trigonal Sr12Zn9Ag8Au3 [P3m1] | ML-r2SCAN meta-GGA | absorption of a small sphere in water (700 to 1350 nm) 5.07 μm²/μm³
trigonal Rh2Bi [P-3m1] | ML-r2SCAN meta-GGA | absorption of a small sphere in water (700 to 1350 nm) 4.00 μm²/μm³
La2AgIn3Ga4 [P-4m2] | ML-r2SCAN meta-GGA | absorption of a small sphere in water (700 to 1350 nm) 4.03 μm²/μm³
tetragonal CaCu6As2 [P4/mmm] | ML-r2SCAN meta-GGA | absorption of a small sphere in water (700 to 1350 nm) 7.17 μm²/μm³
tetragonal LaCuGeSi2 [I-4m2] | ML-r2SCAN meta-GGA | absorption of a small sphere in water (700 to 1350 nm) 4.09 μm²/μm³
La2MnAuAl4 [Amm2] | ML-r2SCAN meta-GGA | absorption of a small sphere in water (700 to 1350 nm) 4.56 μm²/μm³
rhombohedral LaMgAl4AgSb7 [R3m] | ML-r2SCAN+rVV10 | absorption of a small sphere in water (700 to 1350 nm) 5.44 μm²/μm³
rhombohedral Ac2La6Sn3Sb12 [R3m] | ML-r2SCAN+rVV10 | absorption of a small sphere in water (700 to 1350 nm) 5.08 μm²/μm³
orthorhombic Au14InAl [Amm2] | ML-r2SCAN meta-GGA | absorption of a small sphere in water (700 to 1350 nm) 1.89 μm²/μm³
hexagonal Mg2PdBi [P63/mmc] | ML-r2SCAN meta-GGA | absorption of a small sphere in water (700 to 1350 nm) 4.92 μm²/μm³
SrLa2CuO [P4/mmm] | ML-r2SCAN meta-GGA | absorption of a small sphere in water (700 to 1350 nm) 7.83 μm²/μm³
orthorhombic Sr2PaFe3Ag3Ge7 [Cmmm] | ML-r2SCAN meta-GGA | absorption of a small sphere in water (700 to 1350 nm) 5.60 μm²/μm³